Values estimated by a neural network for possibly hypothetical materials

## rhombohedral LaK₃Br₃Cl₃ (R3)
ML-r²SCAN+rVV10 results
valence-band hole effective mass within the ab plane: 11.5 m0

## hexagonal YHBr₂ (P6₃/mmc)
ML-r²SCAN+rVV10 results
valence-band hole effective mass within the ab plane: 1.76 m0

## TiMn2O4 (P42/mbc)
ML-DFT-r2SCAN results
valence-band hole effective mass within the ab plane: 2.93 m0

## tetragonal YSbO₄ (I4₁/a)
ML-DFT-r2SCAN results
valence-band hole effective mass within the ab plane: 5.3 m0

## hexagonal Ce₂NaN₃ (P6₃/mmc)
ML-DFT-r2SCAN results
valence-band hole effective mass within the ab plane: 1.47 m0

## tetragonal HgCaSi₂As₄ (I4̄)
ML-DFT-r2SCAN results
valence-band hole effective mass within the ab plane: 0.61 m0

## tetragonal TaCs₂Cl₅H (I4mm)
ML-r²SCAN+rVV10 results
valence-band hole effective mass within the ab plane: 14.2 m0

## Cs2SrPu2O7 (I4/mmm)
ML-DFT-r2SCAN results
valence-band hole effective mass within the ab plane: 3.8 m0

## Cs3Sb3O8 (P-3m1)
ML-DFT-r2SCAN results
valence-band hole effective mass within the ab plane: 1.52 m0

## tetragonal Mg₂Na₃F₉ (P4̄2₁m)
ML-DFT-r2SCAN results
valence-band hole effective mass within the ab plane: 15.3 m0

## rhombohedral H₂Si₂O₃ (R3̄)
ML-r²SCAN+rVV10 results
valence-band hole effective mass within the ab plane: 7.7 m0

## rhombohedral Al₂HgS₄ (R3̄m)
ML-r²SCAN+rVV10 results
valence-band hole effective mass within the ab plane: 0.81 m0